Surrogate-model predictions

compound  space group  system  method  result
bixbyite In2O3  -  Re on In's site next to interstitial Li  surrogate HSE06  binding energy of the pair in charge state +2 -0.32 eV
monoclinic HfO2  -  La occupying one Hf site and an extra Na atom between lattice sites side by side  ML-HSE06  binding energy (positive if they attract) (La_Hf(+1) + Na_i(+1) → La_Hf–Na_i(+2)) 0.07 eV
α-quartz SiO2  P3221  complex of carbon in place of one silicon atom and substitutional selenium on the oxygen sublattice  ML-HSE06  binding energy of the 0 complex 1.14 eV
monoclinic ZrO2  -  Si_Zr-Ni_i complex  estimated HSE06  complex binding energy, Si_Zr(0) + Ni_i(+2) → Si_Zr–Ni_i(+2) 1.13 eV